Estimated by a model fitted to DFT

## Pt (Fm3̄m), fluorine interstitial migration, fcc
ML-predicted DFT-r2SCAN results
migration barrier: 1.08 eV

## Ge (Fd3̄m), germanium-vacancy-assisted migration of germanium-site hafnium, diamond-cubic, 2- charge state
ML-predicted DFT-HSE06 results
migration barrier: 1.86 eV

## AlN (P63mc), Cd migration by the interstitial mechanism, wurtzite, charge +2
surrogate DFT-HSE06 results
migration barrier: 0.98 eV

## TaLiO₃ (R3c), oxygen-vacancy-assisted migration of oxygen-site selenium, rhombohedral, 2+ charge state
surrogate DFT-r2SCAN results
migration barrier: 2.3 eV

## Si (Fd3̄m), lanthanum interstitial migration, diamond-cubic, 1+ charge state
ML-DFT-HSE06 results
migration barrier: 1.72 eV

## Ga₂O₃ (C2/m), gallium-vacancy-assisted migration of gallium-site molybdenum, β-phase, 2- charge state
surrogate DFT-r2SCAN results
migration barrier: 2.75 eV

## ZnTe (F4̄3m), tellurium-vacancy-assisted migration of tellurium-site fluorine, zinc-blende, 1+ charge state
surrogate DFT-HSE06 results
migration barrier: 1.99 eV

## CaF₂ (Fm3̄m), calcium-vacancy-assisted migration of calcium-site zirconium, fluorite-type, neutral charge state
surrogate DFT-r2SCAN results
migration barrier: 2.86 eV

## In₂O₃ (Ia3̄), molybdenum interstitial migration, bixbyite, 2+ charge state
ML-DFT-r2SCAN results
migration barrier: 1.65 eV

## SiC (F4̄3m), silicon-vacancy-assisted migration of silicon-site nitrogen, 3C, neutral charge state
ML-estimated DFT-HSE06 results
migration barrier: 6.72 eV

## YF₃ (Pnma), calcium interstitial migration, orthorhombic, 2+ charge state
ML-predicted DFT-r2SCAN results
migration barrier: 1.59 eV

## AlLaO₃ (R3̄c), sulfur interstitial migration, rhombohedral, 2- charge state
surrogate DFT-r2SCAN results
migration barrier: 1.27 eV